# Surrogate-model predictions for materials that may not exist

Calculations on SiNb₃S₆ (space group #182) with ML-r2SCAN yield a plasma energy ħω_p of 2.21 eV. Calculations on intermetallic MgZrCo₄ (space group #216) with ML-r2SCAN yield a plasma energy ħω_p of 3.78 eV. Calculations on intermetallic HfRh₄Mn₅ (space group #123) with ML-r2SCAN yield a plasma energy ħω_p of 3.36 eV. With ML-r2SCAN, we obtain for intermetallic Ba₁₂TcGa₆ (space group #164) a plasma energy ħω_p of 1.46 eV. Calculations on intermetallic YFeSn (space group #62) with ML-r2SCAN yield a plasma energy ħω_p of 1.69 eV. Calculations on ScRuRhGa (space group Pmmm) with ML-r2SCAN yield a plasma energy ħω_p of 5.01 eV. With ML-r2SCAN, we obtain for Ca₂Rh₅InAs₂ (calcium rhodium indium arsenide) (space group #127) a plasma energy ħω_p of 3.26 eV. Calculations on intermetallic ReIrAl₃ (space group #156) with ML-r2SCAN yield a plasma energy ħω_p of 4.62 eV. With ML-r2SCAN, we obtain for Fe₂GaAlMg₆Y (space group #123) a plasma energy ħω_p of 3.24 eV. Calculations on Mg3HfZn12 (space group P4/mmm) with ML-r2SCAN yield a plasma energy ħω_p of 6.07 eV. Calculations on S₂NiC₃ (space group #70) with ML-r2SCAN yield a plasma energy ħω_p of 1.22 eV. Calculations on ScTi₅N₃ (scandium titanium nitride) (space group #31) with ML-r2SCAN yield a plasma energy ħω_p of 2.86 eV. Calculations on intermetallic Rh₂TiIn (space group #12) with ML-r2SCAN yield a plasma energy ħω_p of 3.46 eV. With ML-r2SCAN, we obtain for La4Mg3Zn2 (space group C2/m) a plasma energy ħω_p of 2.32 eV. With ML-r2SCAN, we obtain for V₂GeSiAs₂ (space group #115) a plasma energy ħω_p of 1.76 eV. Calculations on intermetallic CrReBe₄ (space group #164) with ML-r2SCAN yield a plasma energy ħω_p of 2.91 eV.